Task: estimate the ML-DFT (r2SCAN) result for Mn3Ru deposited on HfO2 (remark: a learned potential made the glass).
Answer: unrelaxed Wad 2.52 J/m²

Task: estimate the ML-DFT (r2SCAN) result for Ta3Ti deposited on Al2O3, with 7 O/nm² at the interface (remark: a learned potential made the glass).
Answer: unrelaxed Wad 2.07 J/m²

Q: What does ML-DFT (r2SCAN) give for crystalline Nb3ZnN4 on amorphous ZrO2 with 7 O/nm² between them (remark: a learned potential made the glass)?
A: The unrelaxed Wad is 4.31 J/m².

Q: What does ML-DFT (r2SCAN) give for largely disordered La3Ru deposited on HfO2, with 2 O/nm² at the interface (remark: a learned potential made the glass)?
A: The unrelaxed Wad is 3.67 J/m².